Predictions of a model fitted to DFT for possibly hypothetical materials (not calculations)

With ML-DFT (r2SCAN), we obtain for CuTa4N3 in P63/mmc an estimated bandgap of 0.00 eV.
Calculations on Fm-3m TiN(100) on Fdd2 Ag2O3(110) with ML-r2SCAN+rVV10 (remark: this method failed a lab check) yield a work of separation W_sep of 5.55 J/m^2.
With an ML model of the study of adsorption in HSE06 (starting from r2SCAN's structures), we obtain for the (11-20) surface of Zn3CuNiPt3 in P-6 a hybrid-DFT (HSE06) adsorption energy for *O of 0.77 eV.
With ML-r2SCAN+rVV10, we obtain for the ML SnO/HfSiS interface an unrelaxed W_sep of 0.25 J/m^2.
With ML-RPBE, we obtain for an AlAuSe3(10-10) slab in P-31m, trigonal an energy of carbon adsorption with the revised Perdew–Burke–Ernzerhof (RPBE) functional of 4.25 eV.
With ML-DFT (r2SCAN), we obtain for a Nb3Ni3S10(10-10) slab in P-6m2, hexagonal an E_vac − EF of 5.77 eV.
Calculations on a RuSr(221) slab in Pm-3m, cubic with ML-DFT (r2SCAN) yield an E_vac − EF of 2.40 eV.
With ML-DFT (r2SCAN), we obtain for Cd4TeS3 in Pm-3m, cubic an E_f of -0.58 eV atom⁻¹.
With ML-DFT (r2SCAN), we obtain for Y6BSe5 in C2/m a plasma frequency of 3.80 eV.
Calculations on amorphous Mg25Te39Se36 with ML-r2SCAN+rVV10 (remark: a learned potential made the glass) yield a formation energy relative to the pure elements of -0.46 eV atom⁻¹.
Calculations on MgCd3In8Te8Se8 in C2/c, monoclinic with ML-r2SCAN and r2SCAN+rVV10 yield a static dielectric constant ε0 of 11.1.
Calculations on the ML GeSe/Ni (111) interface with ML-r2SCAN+rVV10 with HSE06 band edges (remark: this method failed a lab check) yield an n-type Schottky barrier height of 0.88 eV.